Properties predicted by machine learning for materials that may not exist:

an ML model of a dielectric-dependent hybrid with spin–orbit coupling run on NaSbO3/LaLuO3 on SrTiO3(001) (remark: this method failed a lab check) finished: hole barrier from the first layer into the second = -1.32 eV
an ML model of a dielectric-dependent hybrid with spin–orbit coupling run on Sr0.5Ca0.5TiO3/LaScO3 on SrTiO3(001) (remark: this method failed a lab check) finished: hole barrier from the first layer into the second = 0.10 eV
an ML model of a dielectric-dependent hybrid with spin–orbit coupling run on interface of Pb0.5Ba0.5TiO3 with KNbO3 grown on NdScO3(001) (remark: this method failed a lab check) finished: hole barrier from the first layer into the second = 0.61 eV
an ML model of a dielectric-dependent hybrid with spin–orbit coupling run on PbGeO3/PbTiO3 on KTaO3(001) (remark: this method failed a lab check) finished: hole barrier from the first layer into the second = -0.33 eV
an ML model of a dielectric-dependent hybrid with spin–orbit coupling run on interface of β-AlGaO3 with β-In0.25Al0.75GaO3 grown on β-Al0.75In0.5Ga0.75O3(−201) (remark: this method failed a lab check) finished: hole barrier from the first layer into the second = -0.16 eV
an ML model of a dielectric-dependent hybrid with spin–orbit coupling run on interface of CaSnO3 with Y0.5La0.5ScO3 grown on LaScO3(001) (remark: this method failed a lab check) finished: hole barrier from the first layer into the second = -0.76 eV
an ML model of a dielectric-dependent hybrid with spin–orbit coupling run on KTaO3/PbGeO3 on Ba0.5Ca0.5Hf0.75Ge0.25O3(001) (remark: this method failed a lab check) finished: hole barrier from the first layer into the second = -0.88 eV
an ML model of a dielectric-dependent hybrid with spin–orbit coupling run on interface of β-In0.25Al0.75GaO3 with β-In2O3 grown on β-Al0.5Ga1.5O3(−201) (remark: this method failed a lab check) finished: hole barrier from the first layer into the second = -0.60 eV
an ML model of a dielectric-dependent hybrid with spin–orbit coupling run on interface of β-In0.5Al0.5GaO3 with β-Ga1.75Al0.25O3 grown on β-Ga2O3(−201) (remark: this method failed a lab check) finished: hole barrier from the first layer into the second = 0.42 eV
an ML model of a dielectric-dependent hybrid with spin–orbit coupling run on interface of CaZrO3 with KTaO3 grown on LaAlO3(001) (remark: this method failed a lab check) finished: hole barrier from the first layer into the second = 0.00 eV
an ML model of a dielectric-dependent hybrid with spin–orbit coupling run on BaSnO3/AgNbO3 on K0.5Ag0.5NbO3(001) (remark: this method failed a lab check) finished: hole barrier from the first layer into the second = -1.29 eV
an ML model of a dielectric-dependent hybrid with spin–orbit coupling run on PbTiO3/Ba0.5Pb0.5Zr0.75Ge0.25O3 on SrSnO3(001) (remark: this method failed a lab check) finished: hole barrier from the first layer into the second = 0.53 eV